| compound | symmetry | method | optical anisotropy Δn in the long-wavelength limit |
|---|---|---|---|
| RbTl2ScF6 | P21/c | ML-r2SCAN shifted to the HSE06 gap | 0.0128 |
| CdNiPt2O6 | Cmmm | ML-r2SCAN+U shifted to the HSE06 gap | 0.094 |
| CsNaThO3 | Cmcm | ML-r2SCAN shifted to the HSE06 gap | 0.069 |
| K2Na2ZrO4 | Cmc2_1 | ML-r2SCAN shifted to the HSE06 gap | 0.0151 |
| LaAgMo2O8 | I-4m2 | ML-r2SCAN shifted to the HSE06 gap | 0.119 |
| RbCr2RhO8 | C2/m | ML-r2SCAN shifted to the HSE06 gap | 0.165 |
| Tl3Ac2SbS6 | C2/m | ML-r2SCAN shifted to the HSE06 gap with spin–orbit coupling | 0.032 |
| Li4Ag2Ru3I6Cl12 | P1 | ML-r2SCAN+rVV10 shifted to the HSE06 gap | 0.44 |
| P18H12La2O14 | P-1 | ML-r2SCAN+rVV10 shifted to the HSE06 gap | 0.119 |
| C33H33Fe3IrS3P3 | R3 | ML-r2SCAN+rVV10 shifted to the HSE06 gap | 0.036 |
| C12H14N2O6S | C2/c | ML-r2SCAN+rVV10 shifted to the HSE06 gap | 0.259 |
| BeV2Si21O48 | C2 | ML-r2SCAN+rVV10 shifted to the HSE06 gap | 0.0149 |